Estimated by a model fitted to DFT

We ran estimated HSE06 on Al on Zn's site next to interstitial Cl in wurtzite ZnO and found that its binding energy (positive if they attract) (Al_Zn(+1) + Cl_i(+1) → Al_Zn–Cl_i(+2)) is -0.62 eV. When a nearest-neighbor pair of substitutional Se on the Si sublattice and F at a C site in 4H-SiC is calculated with estimated HSE06, the binding energy (positive if they attract) (F_C(-1) + Se_Si(0) → F_C–Se_Si(-1)) is 2.96 eV. When a nearest-neighbor pair of La substituting for Ga and a C atom occupying a N site in wurtzite GaN is calculated with ML-predicted HSE06, the equilibrium binding energy at mid-gap is -0.35 eV. When substitutional Li on the Si sublattice beside C substituting for Zr in zircon, ZrSiO4 is calculated with ML-predicted HSE06, the binding energy (positive if they attract) (between neutral defects) is 2.1 eV.